{"compound": "Co2Zn3Ge2O8", "space_group": "P1", "method": "ML-r2SCAN+U", "modulus of rigidity [GPa]": 42.0}
{"compound": "Sb2S3", "space_group": "P-3m1", "method": "ML-r2SCAN+rVV10", "modulus of rigidity [GPa]": 20.5}
{"compound": "C16H13Ru3O2", "space_group": "P-1", "method": "ML-r2SCAN+rVV10", "electron effective mass m* [m₀]": 8.8}
{"compound": "glassy P2O5-Al2O3-ZnO-Ga2O3 (molar ratio 47:17.4:26.1:9.6)", "method": "ML-DFT (r2SCAN)", "remark": "a learned potential made the glass", "static dielectric constant": 5.74}
{"compound": "Sc2Zr2O7/Ga2AsP interface", "method": "ML-r2SCAN with hybrid band edges", "remark": "a learned potential made the glass; this method failed a lab check", "ΔE_c (Sc2Zr2O7 relative to Ga2AsP) [eV]": 1.32}
{"compound": "PdNiTeO6", "space_group": "P312", "method": "ML-DFT (r2SCAN)", "electron effective mass m* [m₀]": 1.76}
{"compound": "AlO2H", "space_group": "Pmn21", "method": "ML-DFT (r2SCAN)", "isotropic average of the lattice thermal conductivity tensor at 300 K without isotopic disorder (phonon Boltzmann equation, r2SCAN meta-GGA) [W/(m·K)]": 31.1}
{"compound": "KFeC2O6(01-12) surface", "space_group": "R-3", "system": "from the bulk band edges", "method": "ML-r2SCAN+U", "VBM depth below vacuum [eV]": 7.37}
{"compound": "junction between CdS and In0.125Al0.125Ga0.75P, strained to InP (110)", "method": "ML-HSE06 + spin-orbit coupling", "remark": "this method failed a lab check", "conduction band step from CdS to In0.125Al0.125Ga0.75P [eV]": 0.33}
{"compound": "glassy Si0.72Al0.28O0.52N0.89", "method": "ML-r2SCAN with HSE06's shift", "remark": "a learned potential made the glass; this method failed a lab check", "predicted E_Tauc [eV]": 4.97}
{"compound": "glassy B0.52Si0.45Mg0.03O0.84N0.58", "method": "ML-r2SCAN with HSE06's shift", "remark": "a learned potential made the glass; this method failed a lab check", "predicted E_Tauc [eV]": 5.14}
{"compound": "1L-Bi2Te3/RuAl(110)", "method": "ML-r2SCAN+rVV10 with HSE06 band edges", "remark": "this method failed a lab check", "Φ_Bn [eV]": -0.53}
{"compound": "Al2Mg", "space_group": "I41/amd", "method": "ML-DFT (r2SCAN)", "predicted E_g [eV]": 0.00}
{"compound": "YScO3", "space_group": "I-4m2", "method": "ML-DFT (r2SCAN)", "bulk modulus B [GPa]": 158}
{"compound": "SiIn", "space_group": "P6/mmm", "system": "(0001) surface", "method": "an ML model of the study of adsorption in HSE06+D4 (starting from r2SCAN's structures)", "HSE06-D4 adsorption energy of OH [eV]": -0.30}
{"compound": "BaGaB4O8(OF)·F2O", "space_group": "C2/c", "method": "ML-DFT (r2SCAN)", "electron effective mass m* [m₀]": 8.1}
{"compound": "PbSe(100)/MoB(001) stack, fit 2", "method": "ML-r2SCAN+rVV10", "remark": "this method failed a lab check", "ideal work of separation [J m⁻²]": 1.26}
{"compound": "Ni2GeAu(111) surface", "space_group": "F-43m", "method": "ML-DFT (r2SCAN)", "WF [eV]": 4.82}
{"compound": "Zr(0001) on Sb2O3(100) (valentinite structure)", "method": "ML-r2SCAN+rVV10 with HSE06 band edges", "Φ_Bn [eV]": 0.98}
{"compound": "Ni2ZrEr2", "space_group": "R-3", "method": "ML-DFT (r2SCAN)", "modulus of rigidity [GPa]": 19.4}
{"compound": "a-SiO2/a-HfO2 interface with Ga–Sc oxide interlayer (cation ratio 75:25)", "method": "ML-DFT (r2SCAN)", "remark": "a learned potential made the glass; this method failed a lab check; the HfO2 is largely crystalline", "threshold-voltage change (ΔV_TH) [V]": 0.048}
{"compound": "Co3Zn5", "space_group": "Im-3m", "method": "ML-DFT (r2SCAN)", "predicted E_g [eV]": 0.00}
{"compound": "HgBAlTe3Se", "space_group": "P1", "method": "ML-r2SCAN+rVV10", "remark": "without LO-TO splitting", "highest Γ-point phonon frequency [cm-1]": 561}
{"compound": "1L-WSSe (S side down)/IrO2(110)", "method": "ML-r2SCAN+rVV10", "unrelaxed work of separation W_sep [J m⁻²]": 0.54}